Estimated by a model fitted to DFT

cubic YB12(110)/cubic HfW2(100) stack
functional: estimated r2SCAN+rVV10
work of separation: 5.23 J m⁻²

orthorhombic RuB2(001)/cubic PtAl(110) stack
functional: estimated r2SCAN+rVV10
work of separation: 3.9 J m⁻²

tetragonal SnO2(110)/orthorhombic Ca3SiO(001) stack
functional: estimated r2SCAN+rVV10
work of separation: 2.24 J m⁻²

FeB-type TiB(001)/hexagonal WN(10-10) stack
functional: estimated r2SCAN+rVV10
work of separation: 3.04 J m⁻²

tetragonal TaMoN(001)/half-Heusler TmNiSb(110) stack
functional: estimated r2SCAN+rVV10
remark: this method failed a lab check: work of separation
work of separation: 1.76 J m⁻²

cubic FeCo(110)/cubic InAs(110) stack
functional: estimated r2SCAN+rVV10
remark: this method failed a lab check: work of separation
work of separation: 2.1 J m⁻²

β-Co(100)/orthorhombic CaCl2(110) stack
functional: estimated r2SCAN+rVV10
remark: this method failed a lab check: work of separation
work of separation: 0.55 J m⁻²

body-centered cubic Mo(100)/rhombohedral B6As(10-11) stack
functional: estimated r2SCAN+rVV10
remark: this method failed a lab check: work of separation
work of separation: 3.96 J m⁻²

hexagonal close-packed Os(10-10)/monoclinic Ni3Sn4(20-1) stack
functional: estimated r2SCAN+rVV10
work of separation: 3.71 J m⁻²

P-6m2 WC(10-10) on Im-3m Li(100)
functional: estimated r2SCAN+rVV10
work of separation: 2.87 J m⁻²

rock-salt NiO(100)/tetragonal GeO2(101) stack
functional: estimated r2SCAN+rVV10
work of separation: 0.78 J m⁻²

cubic ZrRh3(110)/cubic VN(100) stack
functional: estimated r2SCAN+rVV10
work of separation: 3.13 J m⁻²

cubic YZn(100)/rhombohedral PdCoO2(01-12) stack
functional: estimated r2SCAN+rVV10
work of separation: 3.7 J m⁻²

orthorhombic RuB2(001)/rhombohedral As(0001) stack
functional: estimated r2SCAN+rVV10
work of separation: 1.7 J m⁻²

hexagonal Ti2GaC(0001)/rhombohedral AgScO2(01-12) stack
functional: estimated r2SCAN+rVV10
remark: this method failed a lab check: work of separation
work of separation: 3.46 J m⁻²

hexagonal NbN(10-11)/cubic Ba2MgWO6(111) stack
functional: estimated r2SCAN+rVV10
remark: this method failed a lab check: work of separation
work of separation: 1.97 J m⁻²

B2 NdCd(110)/rhombohedral B13C2(0001) stack
functional: estimated r2SCAN+rVV10
work of separation: 3.04 J m⁻²

cubic Sc3InN(110)/orthorhombic KAuO2(010) stack
functional: estimated r2SCAN+rVV10
remark: this method failed a lab check: work of separation
work of separation: 2.69 J m⁻²

Ce(111) on top of baddeleyite-type HfO2(111)
functional: estimated r2SCAN+rVV10
remark: this method failed a lab check: a work of adhesion's change between two substrates
work of separation: 1.85 J m⁻²

cubic YSe(100)/TiSi2(010) [Cmcm] stack
functional: estimated r2SCAN+rVV10
work of separation: 1.96 J m⁻²

hexagonal close-packed Os(10-11)/rhombohedral MoS2(0001) stack
functional: estimated r2SCAN+rVV10
remark: this method failed a lab check: work of separation
work of separation: 1.41 J m⁻²

hexagonal AuSn(0001)/cubic LaSe(100) stack
functional: estimated r2SCAN+rVV10
work of separation: 1.62 J m⁻²

Fm-3m VN(100) on Cmc21 MoP2(010)
functional: estimated r2SCAN+rVV10
work of separation: 1.27 J m⁻²

I41/amd YSi2(101) on Fm-3m Al(110)
functional: estimated r2SCAN+rVV10
work of separation: 1.76 J m⁻²

orthorhombic AlGaN2(110) [wurtzite (10-10)]/hexagonal MoTe2(0001) stack
functional: estimated r2SCAN+rVV10
work of separation: 0.49 J m⁻²

CuAu-I-type MnPt(110)/body-centered cubic Na(110) stack
functional: estimated r2SCAN+rVV10
work of separation: 1.59 J m⁻²

La(111) on ZrSiO4(100) (zircon structure)
functional: estimated r2SCAN+rVV10
remark: this method failed a lab check: a work of adhesion's change between two substrates
work of separation: 1.56 J m⁻²

Pnnm PtGe2(110) on Pna21 BiInO3(100)
functional: estimated r2SCAN+rVV10
remark: this method failed a lab check: work of separation
work of separation: 1.21 J m⁻²

tetragonal PtS(001)/rhombohedral SrZrN2(10-14) stack
functional: estimated r2SCAN+rVV10
work of separation: 0.99 J m⁻²

Re(0001) on top of Re-terminated ReB2(0001)
functional: estimated r2SCAN+rVV10
remark: this method has passed no lab check, and failed one on pairs that react
work of separation: 5.9 J m⁻²

orthorhombic V3B4(001)/rhombohedral KSmS2(10-14) stack
functional: estimated r2SCAN+rVV10
remark: this method failed a lab check: work of separation
work of separation: 1.65 J m⁻²

orthorhombic NiSi(001)/tetragonal LaOCl(001) stack
functional: estimated r2SCAN+rVV10
remark: this method failed a lab check: work of separation
work of separation: 0.41 J m⁻²